Surrogate-model predictions for possibly hypothetical materials (not simulated directly).

| Compound | Theory | Gibbs free energy of grain boundary segregation [eV] |
|---|---|---|
| solid solution of thallium in molybdenum at a temperature of 650 K | ML-r2SCAN | -1.35 |
| Co in hcp Co at 600 K | ML-r2SCAN | -0.10 |
| solid solution of lanthanum in aluminum at a temperature of 650 K | ML-r2SCAN | -1.80 |
| B in Al at 550 K | ML-r2SCAN | -0.82 |
| solid solution of strontium in palladium at a temperature of 600 K | ML-r2SCAN | -1.07 |
| O in Cu at 700 K | ML-r2SCAN | -0.82 |
| solid solution of palladium in tantalum at a temperature of 700 K | ML-r2SCAN | -0.52 |
| solid solution of sulfur in nickel at a temperature of 500 K | ML-r2SCAN | -1.26 |
| S in Rh at 450 K | ML-r2SCAN | -1.60 |
| solid solution of nitrogen in palladium at a temperature of 500 K | ML-r2SCAN | -0.39 |
| solid solution of vanadium in tungsten at a temperature of 700 K | ML-r2SCAN | -0.17 |
| Se in Cu at 500 K | ML-r2SCAN | -0.83 |
| solid solution of fluorine in copper at a temperature of 500 K | ML-r2SCAN | -0.97 |
| solid solution of nitrogen in tungsten at a temperature of 800 K | ML-r2SCAN | -2.78 |
| solid solution of tungsten in platinum at a temperature of 850 K | ML-r2SCAN | -0.02 |
| solid solution of magnesium in cobalt at a temperature of 800 K | ML-r2SCAN | -0.51 |
| solid solution of technetium in tungsten at a temperature of 600 K | ML-r2SCAN | -0.63 |
| solid solution of scandium in ruthenium at a temperature of 550 K | ML-r2SCAN | -0.57 |
| Ge in hcp Co at 700 K | ML-r2SCAN | -0.28 |
| solid solution of bromine in copper at a temperature of 650 K | ML-r2SCAN | -1.13 |
| solid solution of scandium in ruthenium at a temperature of 900 K | ML-r2SCAN | -0.53 |
| solid solution of silicon in nickel at a temperature of 500 K | ML-r2SCAN | -0.41 |
| solid solution of iron in platinum at a temperature of 600 K | ML-r2SCAN | 0.08 |
| La solute in hcp Co at 800 K | ML-r2SCAN | -1.80 |